Estimates, from a fitted model

Reminder to self: ML-estimated melting temperature T_m of CuIn$_2$Ti = 1070 K.